Machine-learning estimates, not calculations

## P6/mmm MgB2(10-11) on F-43m ZnTe(110)
ML-r2SCAN+rVV10 results
remark: this method failed a lab check: work of separation
work of separation: 0.8 J/m²

## P63/mmc MnBi(10-10) on Pnnm PtGe2(101)
ML-r2SCAN+rVV10 results
work of separation: 1.5 J/m²

## titanium monoboride (001)/Ag3Sn(001) stack
ML-r2SCAN+rVV10 results
work of separation: 2.7 J/m²

## dimolybdenum carbide (010)/Na2PtO2(001) stack
ML-r2SCAN+rVV10 results
remark: this method failed a lab check: work of separation
work of separation: 1.6 J/m²

## vanadium aluminum carbide (0001)/iridium(111) stack
ML-r2SCAN+rVV10 results
work of separation: 6.6 J/m²

## Pd16S7(110)/aluminum antimonide (110) stack
ML-r2SCAN+rVV10 results
remark: this method failed a lab check: work of separation
work of separation: 2.3 J/m²

## R-3m Y2C(0001) on Pbcn W2C(010)
ML-r2SCAN+rVV10 results
work of separation: 3.4 J/m²

## R-3m RbNdSe2(10-14) on Pa-3 RuTe2(100)
ML-r2SCAN+rVV10 results
work of separation: 0.4 J/m²

## c-BN(100)/magnesium dititanate (110) stack
ML-r2SCAN+rVV10 results
work of separation: 2.3 J/m²

## Sc(0001) on MgSiN2(100) (β-NaFeO2 structure)
ML-r2SCAN+rVV10 results
remark: this method failed its lab check
work of separation: 2.8 J/m²

## LiTl(100)/vanadium(110) stack
ML-r2SCAN+rVV10 results
work of separation: 2.5 J/m²

## nickel disilicide (110)/AgScO2(11-20) stack
ML-r2SCAN+rVV10 results
remark: this method failed a lab check: work of separation
work of separation: 1.1 J/m²

## LaPt2(111)/BiGaO3(010) stack
ML-r2SCAN+rVV10 results
remark: this method failed a lab check: work of separation
work of separation: 3.2 J/m²

## zirconium dodecaboride (110)/magnesium telluride (11-20) stack
ML-r2SCAN+rVV10 results
remark: this method failed a lab check: work of separation
work of separation: 1.2 J/m²

## lead fluorobromide (001)/bismuth indate (110) stack
ML-r2SCAN+rVV10 results
work of separation: 0.3 J/m²

## lanthanum fluorosulfide (001)/barium zincate (01-12) stack
ML-r2SCAN+rVV10 results
work of separation: 0.9 J/m²

## P-3m1 Ag2F(01-11) on P-3m1 TiSe2(0001)
ML-r2SCAN+rVV10 results
work of separation: 0.7 J/m²

## rhenium(0001)/lead tungstate (101) (scheelite type)
ML-r2SCAN+rVV10 results
remark: this method failed a lab check: a work of adhesion's change between two substrates
work of separation: 0.8 J/m²

## tungsten disilicide (110)/tungsten carbide (10-11) stack
ML-r2SCAN+rVV10 results
work of separation: 4.6 J/m²

## thorium mononitride (100)/CaPtO3(110) stack
ML-r2SCAN+rVV10 results
remark: this method failed a lab check: work of separation
work of separation: 5.1 J/m²

## terbium arsenide (100)/CaAg(001) stack
ML-r2SCAN+rVV10 results
work of separation: 1.4 J/m²

## Fd-3m LaRu2(100) on Pm-3m Ni3Si(100)
ML-r2SCAN+rVV10 results
work of separation: 3.8 J/m²

## strontium nitride bromide (0001)/Sb2TeSe2(0001) stack
ML-r2SCAN+rVV10 results
work of separation: 0.2 J/m²

## I-43d Y2C3(100) on Pnnm OsP2(101)
ML-r2SCAN+rVV10 results
remark: this method failed a lab check: work of separation
work of separation: 2.6 J/m²